ML-r2SCAN gives Rh3Ba2As2 (space group C2/m) a formation energy per atom of -0.7 eV/atom.
ML-r2SCAN+rVV10 predicts that ICu3O2(SeO3)2F (space group Pmmn) (remark: without LO-TO splitting) has a highest optical phonon frequency at Γ of 867 cm-1.
ML-r2SCAN gives Ga3InB3N7 (space group P2) (remark: without LO-TO splitting) a highest optical phonon frequency at Γ of 1278 cm-1.
ML-r2SCAN predicts that Ti2Zr5Hf2N7 (space group C2/m) has a ρ(300 K) of 50 uOhm cm.
ML-HSE06+SOC predicts that In0.9375Ga0.0625As0.9375Sb0.0625/Al0.75In0.25Sb, strained to AlAs (001) (remark: this method failed a lab check) has a conduction-band edge of the second layer above that of the first layer of 0.6 eV.
ML-r2SCAN gives crystalline ScVC2 on amorphous HfO2 (remark: a learned potential made the glass) a work of separation with slabs frozen at the interface geometry of 2.7 J m-2.
ML-r2SCAN+rVV10 with HSE06 band edges predicts that a LiF(100)/BaSi2O5(100) junction has a valence-band edge of the film above that of the substrate of -2.3 eV.
an ML model of the study of a defect (r2SCAN+rVV10, against HSE06's band edges) predicts that hydrogen at an interstitial site in AlGa3As4 (space group P-43m) (remark: further charges may be stable) has a ΔE_f of the defect at midgap under optimal growth conditions for its formation of 2.2 eV.
an ML model of a dielectric-dependent hybrid+SOC predicts that PbTi0.75Zr0.25O3/Y0.5La0.5ScO3, strained to LaInO3 (001) (remark: this method failed a lab check) has a valence-band edge of the first layer above that of the second layer of 0.9 eV.
ML-r2SCAN predicts that Fe3Sc10Ge16 (space group Cmmm) has a formation energy per atom of -0.6 eV/atom.
ML-r2SCAN gives Al3Pt12Mo (space group P4/mmm) a K_0 of 254 GPa.
ML-r2SCAN gives SiO2/HfO2 (amorphous, oxide dipole layer with Be/In = 75/25) (remark: a learned potential made the glass; this method failed a lab check; the HfO2 is largely crystalline) a threshold voltage shift of 0.06 V.
ML-r2SCAN+rVV10 with HSE06 band edges predicts that ZrS(001) deposited on ScNbO4(010), fit 4 (remark: this method failed a lab check) has a Φ_Bn of 0.6 eV.
ML-r2SCAN gives Fe2B2O5 (space group P-1) an electronic contribution to the dielectric constant of 3.6.
ML-r2SCAN predicts that SnAgEr3S7 (space group P63) (remark: without LO-TO splitting) has a highest optical phonon frequency at Γ of 387 cm-1.
ML-r2SCAN+rVV10 gives the (130) surface of MnSn2SbS5 (space group Cmc21) an E_vac − E_F of 5.2 eV.
ML-r2SCAN gives Rh5NiIn7Zn3Ra2 (space group P321) a G-modulus of 26 GPa.
ML-r2SCAN+rVV10 predicts that the (0001) facet of TcMg2Sc3 (space group P-3m1) has a specific surface energy of 1.3 J m-2.
ML-r2SCAN+rVV10 gives the (10-11) facet of GeSiS3 (space group P-31m) a specific surface energy of 0.2 J m-2.
ML-r2SCAN gives the Cu–Mn exchange defect in Cu2MnGe6Te12 (space group C2) (charge: 0) a ΔE for site exchange of a nearby atom pair of 0.1 eV.
ML-r2SCAN gives YBiF6 (space group Fm-3m) a formation energy per atom of -3.4 eV/atom.
ML-HSE06 gives the (001) facet of IrTcSi3 (space group P-4c2) (from the bulk band edges) an ionization potential (IP) of 4.7 eV.
ML-r2SCAN gives Al19As25Sb56 glass (remark: a learned potential made the glass) a low-frequency dielectric constant of 25.
ML-HSE06 with spin-orbit coupling where it matters, over all directions gives BeCa2N2 (space group I4/mmm) an average electron effective mass of 0.5 m_0.